Rough figures, taken from calculations and perturbed at random

According to approximate DFT-r2SCAN, Zn migration by the interstitial mechanism in InGaAs2 (P-4m2) (ordered zinc-blende, charge +2) has a migration barrier (within the (0 0 1) plane) of 0.58 eV.
At the approximate DFT-r2SCAN level, Ag interstitial migration in orthorhombic disilicon dinitride oxide (neutral charge state, unpaired electrons: 1) shows a migration barrier (along [0 0 1]) of 0.23 eV.
At the approximate DFT-r2SCAN level, Fe interstitial migration in wurtzite gallium(III) nitride (2+ charge state, unpaired electrons: 4) shows a migration barrier (within the (0 0 1) plane) of 0.87 eV.
At the approximate DFT-r2SCAN level, v_Ge-mediated C_Ge diffusion in diamond-cubic germanium (2- charge state) shows a migration barrier (in all three dimensions) of 2.2 eV.
At the approximate DFT-r2SCAN level, O migration by the interstitial mechanism in NiSi2 (Fm-3m) (fluorite-type) shows a migration barrier (in all three dimensions) of 0.92 eV.
According to approximate DFT-r2SCAN, S interstitial migration in zircon-type ZrSiO4 (2- charge state) (remark: In r2SCAN a form with the displaced host atom further from the guest, or the host further rearranged, lies up to 0.7 eV below the lowest compact form) has a migration barrier (along [0 0 1]) of 0.62 eV.
According to approximate DFT-r2SCAN, Cr interstitial migration in fluorite-type calcium difluoride (1+ charge state, unpaired electrons: 5) (remark: r2SCAN's barrier changed by -0.31 eV from the smaller supercell to the larger, so it may not be converged in the cell's size) has a migration barrier (in all three dimensions) of 1.27 eV.
At the approximate DFT-r2SCAN level, Ga migration by the interstitial mechanism in SiC (P63mc) (4H, charge +3) shows a migration barrier (within the (0 0 1) plane) of 2.05 eV.
According to approximate DFT-HSE06, Pd migration by the interstitial mechanism in BN (F-43m) (zinc-blende, charge +2, unpaired electrons: 2) (remark: If the spin changes on the way, to 0 unpaired electrons, the barrier in r2SCAN could be as low as 2.29 eV; In HSE06 the form with 0 unpaired electrons is 0.10 eV lower, and its own barrier is 2.36 eV) has a migration barrier (in all three dimensions) of 2.48 eV.
According to approximate DFT-r2SCAN, K interstitial migration in rhombohedral yttrium oxide fluoride (1+ charge state) has a migration barrier (within the (0 0 1) plane) of 2.78 eV.
According to approximate DFT-HSE06, Sn interstitial migration in zinc blende gallium(III) antimonide (2+ charge state) has a migration barrier (in all three dimensions) of 0.91 eV.
According to approximate DFT-r2SCAN, C interstitial migration in α-quartz germanium oxide (neutral charge state) has a migration barrier (along [0 0 1]) of 2.51 eV.
According to approximate DFT-r2SCAN, Cu migration by the interstitial mechanism in GaAs (F-43m) (zinc-blende, charge +1) has a migration barrier (in all three dimensions) of 0.06 eV.
According to approximate DFT-HSE06, W interstitial migration in ordered ferroelectric hafnium zirconate (6+ charge state) (remark: r2SCAN's barrier changed by -1.08 eV from the smaller supercell to the larger, so it may not be converged in the cell's size; In r2SCAN a form with the displaced host atom further from the guest, or the host further rearranged, lies up to 0.8 eV below the lowest compact form; The r2SCAN search in 96 sites also met a path whose top is at only about 2.0 eV) has a migration barrier (along [0 0 1]) of 3.03 eV.
According to approximate DFT-r2SCAN, Ar interstitial migration in rock salt magnesia (neutral charge state) has a migration barrier (in all three dimensions) of 0.01 eV.
At the approximate DFT-r2SCAN level, Hf migration by the interstitial mechanism in Si3N4 (P63/m) (β-phase, charge +2, unpaired electrons: 2) shows a migration barrier (along [0 0 1]) of 0.55 eV.
At the approximate DFT-HSE06 level, Li interstitial migration in rhombohedral lanthanum aluminum oxide (1+ charge state) shows a migration barrier (in all three dimensions) of 0.13 eV.
At the approximate DFT-HSE06 level, v_O-mediated Cl_O diffusion in wurtzite beryllia (3+ charge state) (remark: The guest and the vacancy have formal charges of one sign, so they may repel, and be kept together only by the definition) shows a migration barrier (within the (0 0 1) plane) of 2.04 eV.
At the approximate DFT-r2SCAN level, v_Ti-mediated Co_Ti diffusion in rock salt titanium monocarbide (remark: The search reached its limit of time before it had tried every likely hop, so a lower path is likelier than usual; The C atoms round a vacancy of Ti can bond to each other in many ways, of which a search meets only some) shows a migration barrier (in all three dimensions) of 6.25 eV.
According to approximate DFT-r2SCAN, Br interstitial migration in rutile titania (1+ charge state) has a migration barrier (in all three dimensions) of 1.18 eV.
At the approximate DFT-r2SCAN level, v_La-mediated Zr_La diffusion in hexagonal lanthanum(III) oxide (2- charge state) shows a migration barrier (within the (0 0 1) plane) of 1.67 eV.
According to approximate DFT-r2SCAN, Ta interstitial migration in θ-aluminium oxide (5+ charge state) (remark: r2SCAN's barrier changed by +0.77 eV from the smaller supercell to the larger, so it may not be converged in the cell's size; In r2SCAN a form with the displaced host atom further from the guest, or the host further rearranged, lies up to 0.3 eV below the lowest compact form; The r2SCAN search in 240 sites also met a path whose top is at only about 2.1 eV) has a migration barrier (along [0 1 0]) of 2.16 eV.
According to approximate DFT-HSE06, N interstitial migration in β-gallia (3+ charge state) has a migration barrier (along [0 1 0]) of 0.75 eV.
At the approximate DFT-r2SCAN level, O migration by the interstitial mechanism in AlAs (F-43m) (zinc-blende, charge -2) shows a migration barrier (in all three dimensions) of 2.78 eV.